Estimates, from a fitted model

Each compound, then its ML-estimated linear thermal expansion coefficient [10⁻⁶/K]
Ca2PO4OH, 11.2
Eu0.7Sr0.3, 29.0
CrNbPtO6, 5.1
Ca2PdO3, 10.2
H2O2SN3, 31.5
Cr0.29V0.71, 8.4
SeO, 32.3
CsEuV4O12, 8.1
Sr4HoB3Te10, 16.3
Li2CaO2 (space group I4/mmm), 17.0
PtNi2, 12.0
HfTiCoC, 7.1
SrCdGe (space group P4/nmm), 17.5
Yb0.285Hf0.015Co4Sb12 (space group Im-3), 10.3
MgCu2B2O6, 7.4
Si0.8Sb0.2, 4.6
GeLaSn, 14.6
LaNi3N, 11.5
CeGa3Al7, 15.8
Hf6NbSi2, 8.2
Mg3.49Y0.01Sb1.2Bi0.8, 21.1
Er1.84MnSi2Yb0.16, 11.1
NaFO3, 32.7
AlTlS2, 12.0
Co10.5Mo2.5, 9.8
Sb18Pt11 (space group I-42d), 10.4
NaGaP2H10N8, 19.9
SmHoO3, 8.9
SrLiBr3 (space group Pnma), 37.4
CePGaRu2, 9.8
BaLi0.9Cs0.1F2.8O0.1, 28.4
Hf0.93Zr0.07C, 7.1